Machine-learning estimates, not calculations

orthorhombic LaCrO₃(100) on an orthorhombic HfGeTe₄(010) substrate
functional: surrogate r2SCAN+rVV10
W_sep: 0.4 J/m2

hexagonal K₃Bi(0001) on a cubic CoO(100) substrate
functional: surrogate r2SCAN+rVV10
W_sep: 0.5 J/m2

chalcopyrite MgGeP₂(110) on an α-SeO₂(100) substrate
functional: surrogate r2SCAN+rVV10
W_sep: 0.6 J/m2

cubic LaMg(110) on an α-Pt₂Si(101) substrate
functional: surrogate r2SCAN+rVV10
W_sep: 3.1 J/m2

TiSi₂(010) (Cmcm) on an orthorhombic Pd₇Se₄(010) substrate
functional: surrogate r2SCAN+rVV10
W_sep: 3.3 J/m2

tetragonal Pd₄S(100) on a tetragonal CsAgO(110) substrate
functional: surrogate r2SCAN+rVV10
remark: this method failed a lab check: work of separation
W_sep: 1.1 J/m2

hexagonal MoTe₂(0001) on a cubic HfO₂(110) substrate
functional: surrogate r2SCAN+rVV10
W_sep: 0.4 J/m2

cubic TbHg(100) on a hcp Lu(101̄0) substrate
functional: surrogate r2SCAN+rVV10
W_sep: 2.4 J/m2

Cmcm Nb2B3(010) on Pmmn Ag3Sn(001)
functional: surrogate r2SCAN+rVV10
W_sep: 3 J/m2

tetragonal Hf₂Si(211) on a trigonal MgI₂(0001) substrate
functional: surrogate r2SCAN+rVV10
remark: this method failed a lab check: work of separation
W_sep: 0.3 J/m2

Sr(001)/B₂O₃(011̄1) interface
functional: surrogate r2SCAN+rVV10
remark: this method failed a lab check: a work of adhesion's change between two substrates
W_sep: 0.6 J/m2

C15 HfMo₂(111) on a hexagonal BN(0001) substrate
functional: surrogate r2SCAN+rVV10
remark: this method failed a lab check: work of separation
W_sep: 0.9 J/m2

hexagonal Hf₅Si₃(0001) on an orthorhombic BaZnOS(011) substrate
functional: surrogate r2SCAN+rVV10
remark: this method failed a lab check: work of separation
W_sep: 2 J/m2

hexagonal MoTe₂(0001) on a trigonal Nd₂O₂Se(0001) substrate
functional: surrogate r2SCAN+rVV10
W_sep: 0.4 J/m2

Fm-3m TaN(100) on R32 Ni3Se2(10-11)
functional: surrogate r2SCAN+rVV10
W_sep: 1.6 J/m2

tetragonal Cr₅B₃(101) on a bcc V(110) substrate
functional: surrogate r2SCAN+rVV10
W_sep: 5.9 J/m2

tetragonal YSi₂(103) on an anti-ThCr2Si2-type La₂BiO₂(101) substrate
functional: surrogate r2SCAN+rVV10
W_sep: 1.1 J/m2

Im-3m V(100) on P63mc InN(10-10)
functional: surrogate r2SCAN+rVV10
remark: this method failed a lab check: work of separation
W_sep: 3.4 J/m2

Nb(110)/Nb₂C(011̄2) interface
functional: surrogate r2SCAN+rVV10
remark: this method has passed no lab check, and failed one on pairs that react
W_sep: 3.7 J/m2

L12 NbRh₃(111) on a cubic HfO₂(111) substrate
functional: surrogate r2SCAN+rVV10
remark: this method failed a lab check: work of separation
W_sep: 1.6 J/m2

cubic Mo₃Si(100) on a cubic CoSi(100) substrate
functional: surrogate r2SCAN+rVV10
W_sep: 3.8 J/m2

C2/m NbTe2(10-1) on Fd-3m La2Sn2O7(100)
functional: surrogate r2SCAN+rVV10
remark: this method failed a lab check: work of separation
W_sep: 0.7 J/m2

hexagonal La(0001) on a tetragonal CoSn₂(101) substrate
functional: surrogate r2SCAN+rVV10
W_sep: 2.4 J/m2

pyrochlore Bi₂Ru₂O₇(111) on a B2 TbMg(100) substrate
functional: surrogate r2SCAN+rVV10
W_sep: 4.9 J/m2

tetragonal CrO₂(100) on a hexagonal BaAgP(101̄0) substrate
functional: surrogate r2SCAN+rVV10
remark: this method failed a lab check: work of separation
W_sep: 1.4 J/m2

cubic Mo₃Ge(100) on a trigonal CaZn₂As₂(0001) substrate
functional: surrogate r2SCAN+rVV10
remark: this method failed a lab check: work of separation
W_sep: 2.5 J/m2

fcc Cu(111) on an orthorhombic LaRh(010) substrate
functional: surrogate r2SCAN+rVV10
W_sep: 2.3 J/m2

cubic C(100) on a trigonal MgBe₂N₂(0001) substrate
functional: surrogate r2SCAN+rVV10
W_sep: 3 J/m2

antifluorite Ir₂P(100) on a rhombohedral PdCoO₂(0001) substrate
functional: surrogate r2SCAN+rVV10
W_sep: 4.9 J/m2

P6222 NbSi2(0001) on P63/mmc Ho(0001)
functional: surrogate r2SCAN+rVV10
W_sep: 3.3 J/m2

hexagonal InN(0001)A on a trigonal CaMg₂Sb₂(0001) substrate
functional: surrogate r2SCAN+rVV10
W_sep: 2.1 J/m2

Im-3m Cs(100) on Pbam PbZrO3(001)
functional: surrogate r2SCAN+rVV10
remark: this method failed a lab check: work of separation
W_sep: 0.7 J/m2